Rough figures, taken from calculations and perturbed at random

1. beta-Ga2O3 in C2/m, Al substituting for Ga next to In substituting for Ga: approximate HSE06 neutral-state association energy 0.27 eV
2. wurtzite GaN, Al_Ga-Sn_Ga complex: approximate HSE06 neutral binding energy 0.54 eV
3. InGaZnO4 in P2/m, Mg on Zn's site next to N on O's site, an ordered alloy: approximate HSE06 neutral binding energy -0.63 eV
4. bixbyite Sc2O3, nearest-neighbor pair of a scandium vacancy and substitutional zirconium on the scandium sublattice: approximate HSE06 binding energy of the pair in charge state -2 0.94 eV
5. bixbyite In2O3, O vacancy beside Sn at an In site: approximate HSE06 binding energy at E_F = the host's own trapped hole's level -0.94 eV
6. bulk 2H-MoS2, F on S's site next to W on Mo's site: approximate HSE06 binding energy in the neutral charge state -0.36 eV
7. sapphire (Al2O3), C_O-Cl_O complex: approximate HSE06 (remark: the host may rearrange around C_O–Cl_O(+3)) binding energy (positive if they attract) (C_O(+2) + Cl_O(+1) → C_O–Cl_O(+3)) -0.13 eV
8. beta-Si3N4 in P63/m, single Ge atom replacing Si with C substituting for Si as its nearest neighbour: approximate HSE06 energy gain upon C_Si(+1) + Ge_Si(0) → C_Si–Ge_Si(+1) -0.12 eV